Estimates, from a fitted model

# ML-estimated hardness H [gigapascals]; ML-estimated formation enthalpy [eV atom⁻¹]
LiFe2SbO6: 8 -1.8
CeGaSi0.88Ge0.12: 4.9 -0.72
FeCuCrCo: 2.6 0.04
Sn6H2O13: 9 -1.8
Eu₀.₀₅La₀.₉₅: 0.45 -0.03
Nb₀.₀₁Al₉Ti₀.₉₉Si₁₀: 6.1 -0.12
Ba₀.₀₅Sr₀.₉₅MgGe: 3.0 -0.58
Ta₀.₀₁Ti₀.₁₆Nb₁.₉₃Fe₀.₀₇Pb₀.₈₄O₆: 4.9 -2.6
Zr₀.₀₄Ti₀.₉₆: 2.2 -0.03
CdAlPS: 3.8 -0.8
LaAsS: 3.4 -1.8
Y₆MgAl₇Ge₄Co₂: 6.8 -0.73
InNa₉Te₆: 0.9 -1.0
MoCoC₂: 17 -0.06
Sb₀.₉₉₃Ir₀.₉₅₉Os₀.₀₄Pt₀.₀₀₉S₀.₉₉₃: 13 -0.58
CrMnGaNiP (Fm-3m): 5.6 -0.45
GePdF₄: 3.3 -2.1
Fe₄CaSr₂Si₄: 7.0 -0.38
YSiRh₃: 6.2 -0.9
Cu₂ZnB: 6.3 -0.02
Ti₀.₇₆Co₀.₂₄: 5.5 -0.22
RhNiP: 3.5 -0.67
MgNbCu2Sn2 (R3m): 4.9 -0.21
Au₃GdN: 2.9 -0.47